Neural-network predictions (not calculations).

crystal	space group	method	DOS(E_F) [per eV per atom]
ZrCoIrGa	I-4m2	ML-r²SCAN	0.267
Cu3F4	P31m	ML-r²SCAN	0.477
Mn6Sn2Si	P-62m	ML-r²SCAN	0.481
In3ZrSn2	Cmmm	ML-r²SCAN	0.433
Ba5Ir6Al	Immm	ML-r²SCAN	0.582
CrIrAl5	P4/mmm	ML-r²SCAN	0.337
Ba5CuAg2	R3c	ML-r²SCAN	0.79
Sr2AgZnN	P21/m	ML-r²SCAN	0.375
Ba15Zn2Sn10P2	Cm	ML-r²SCAN	0.197
Nb5Mo4Pd	P4/mmm	ML-r²SCAN	0.73
SrCa2HfZr8Ga3	P4/mmm	ML-r²SCAN	0.79
CaNiN2	Amm2	ML-r²SCAN	0.234
In20Ga3B6	Fm-3m	ML-r²SCAN	0.336
Nb2RhS6	C2/m	ML-r2SCAN+rVV10	0.218
TaZnCuPd	Amm2	ML-r²SCAN	0.486
SrZr2Rh4Sc	R-3m	ML-r²SCAN	0.579
Zn3Ga24B8Pd2	P4/mmm	ML-r²SCAN	0.235
Ca2AgSb	Amm2	ML-r2SCAN+rVV10	0.105
LaGe6	P4/nbm	ML-r²SCAN	0.307
Ru2IrO5	Pm	ML-r²SCAN	0.438
Cr8RhNi2	C2/m	ML-r²SCAN	0.621
Sr5HfIn10NiSn	P1	ML-r²SCAN	0.412
Ag3B2AsPt8Rh5	P-3m1	ML-r²SCAN	0.73
Zr6Ge8Sb4Ru2RhN3	Pm	ML-r²SCAN	0.288
Y2SrSm6	C2/m	ML-r²SCAN	1.07
Ba5Sr10In9	P-6m2	ML-r²SCAN	0.537
Y2MnCo2	Immm	ML-r²SCAN	0.672
Ba7Ca2	P-31m	ML-r²SCAN	0.85
Ru3MgGa4	Pccm	ML-r²SCAN	0.237
Ni5CuZn4	P4/mmm	ML-r²SCAN	0.383
Ba5Mg4Zn4	I4/m	ML-r²SCAN	0.75
Al3InGa8Rh3	R-3	ML-r²SCAN	0.285